{"compound": "Cr(110) on Ta3N5(110) (pseudobrookite structure)", "method": "ML-r2SCAN+rVV10 with HSE06 band edges", "electron Schottky barrier [eV]": 0.20}